Output of a DFT surrogate for known or invented materials (not calculations).

Task: estimate the ML-DFT (r2SCAN) result for Nb8Zn12Mo3Pt4 in No. 1.
Answer: reflectance (450 nm) 56 %

Q: What does ML-DFT (r2SCAN) give for Mg4NiRh3 in No. 166?
A: The reflectance (450 nm) is 53 %.

Task: estimate the ML-DFT (r2SCAN) result for HfNbN4 in No. 140.
Answer: reflectance (450 nm) 31 %

Task: estimate the ML-DFT (r2SCAN) result for Ba2Pd2Al3 in No. 12.
Answer: reflectance (450 nm) 45 %

Task: estimate the ML-DFT (r2SCAN) result for Ca4ScMg5 in No. 123.
Answer: reflectance (450 nm) 56 %

Task: estimate the ML-DFT (r2SCAN) result for Ba2Nb2Sn7C in P4/nmm.
Answer: reflectance (450 nm) 53 %

Task: estimate the ML-DFT (r2SCAN) result for SrPt3N2 in No. 191.
Answer: reflectance (450 nm) 45 %

Q: What does ML-DFT (r2SCAN) give for Zn9Au2Bi in No. 123?
A: The reflectance (450 nm) is 78 %.

Task: estimate the ML-DFT (r2SCAN) result for LuCo in No. 221.
Answer: reflectance (450 nm) 48 %

Q: What does ML-DFT (r2SCAN) give for Y4Co4NiSn4 in No. 123?
A: The reflectance (450 nm) is 44 %.

Q: What does ML-r²SCAN+rVV10 give for Ca2Pt in C2/m?
A: The reflectance (450 nm) is 38 %.

Task: estimate the ML-DFT (r2SCAN) result for Sr3V6In3Sn11Au3 in No. 69.
Answer: reflectance (450 nm) 54 %

Task: estimate the ML-DFT (r2SCAN) result for La4Au9Al13 in No. 187.
Answer: reflectance (450 nm) 51 %

Task: estimate the ML-DFT (r2SCAN) result for Zr3WC4 in No. 166.
Answer: reflectance (450 nm) 38 %

Task: estimate the ML-DFT (r2SCAN) result for Li3BaGe2 in C2/m.
Answer: reflectance (450 nm) 36 %

Task: estimate the ML-DFT (r2SCAN) result for ZnSi10Mo2W2 in No. 25.
Answer: reflectance (450 nm) 51 %